A fitted model's guesses for materials that may not exist (not simulated directly):

crystal	space group	system	method	remark	result
LaLi₂NaP₂	#164	V_Li	ML-HSE06 hybrid DFT	further charges may be stable	transition level above valence band (+1/0) 0.01 eV
Ho₅AsS₄	#216	-	ML-r2SCAN meta-GGA	-	bulk modulus 96 GPa
W₂Ta₂C₃	#155	-	ML-r2SCAN meta-GGA	without LO-TO splitting	highest zone-center phonon 725 cm-1
MnLiF₃	#7	-	ML-r2SCAN+U	without LO-TO splitting	highest zone-center phonon 509 cm-1
TiZr₂K₆Se₃S₆ (116)	#119	-	ML-r2SCAN+rVV10	-	surface energy 0.45 J/m2
Rh₂ScYTe₂	#122	-	ML-r2SCAN+rVV10	-	estimated band gap 0.68 eV
K0.5Ag0.5NbO3/PbTiO3 on LaInO3(001)	-	-	an ML model of a dielectric-dependent hybrid + SOC	this method failed a lab check	hole barrier from the first layer into the second -0.56 eV
Zn₂As₂O₇	#12	Hᵢ	ML-HSE06 hybrid DFT	further charges may be stable	transition level above valence band (+1/0) 3.68 eV
Ru dissolved in Al at 850 K	-	-	ML-r2SCAN meta-GGA	-	free energy of segregation to grain boundaries -0.47 eV
Ca2Sn2AsP3	C2	-	ML-r2SCAN and r2SCAN+rVV10	-	static dielectric constant 13.6
Pt₉Sn₄Hf₆S₃₇	#12	-	ML-HSE06 hybrid DFT	-	estimated band gap 1.46 eV
a-Al₁₄.₈La₁₁.₆P₉.₇O₆₃.₉	-	-	ML-r2SCAN with HSE06's shift	a learned potential made the glass; this method failed a lab check	estimated Tauc gap 6.47 eV
In0.875Al0.125As/In0.5625Al0.4375As on GaSb(001)	-	-	ML-HSE06 + SOC	this method failed a lab check	hole barrier from the first layer into the second 0.05 eV
Ni2PtCu	P4/mmm	-	ML-r2SCAN meta-GGA	-	formation energy -0.06 eV/atom
a-ScH (atomic ratio Sc:H = 91:9, ρ = 3.084 g/cm³)	-	-	ML-r2SCAN+rVV10	a learned potential made the glass	Young's modulus 104 GPa
CuIF7	C2/c	-	ML-r2SCAN meta-GGA	-	shear modulus 13.9 GPa
LiSi₃As₃	#176	-	ML-HSE06 hybrid DFT	-	electronic permittivity 8.3
Mg(0001) on an YSb(100) substrate	-	-	ML-r2SCAN+rVV10	this method failed a lab check	work of separation 0.90 J/m²
amorphous (P₂O₅)₀.₆₇₂(TiO₂)₀.₁₅₅(BaO)₀.₁₂₁(B₂O₃)₀.₀₅₂	-	-	ML-r2SCAN+rVV10	a learned potential made the glass	density 2.85 g/cm³
CrMnRbF₆	#123	-	ML-r2SCAN+U+rVV10	-	estimated band gap 2.71 eV
Mo₆BaTe₈ (0001)	#148	-	ML-r2SCAN+rVV10	-	surface energy 0.48 J/m2
a-SbTeSeS (atomic ratio Sb:Te:Se:S = 43:31:10:16)	-	-	ML-r2SCAN+rVV10	a learned potential made the glass	density 5.38 g/cm³
a-Si₂₃.₁Ta₁₁.₄O₄₇.₂N₁₈.₃	-	-	ML-r2SCAN meta-GGA	a learned potential made the glass	formation energy -2.29 eV/atom
a-Nb₁₄.₉Al₁₃.₉Hf₄.₃O₆₆.₈	-	-	ML-r2SCAN meta-GGA	a learned potential made the glass	static dielectric constant 15.5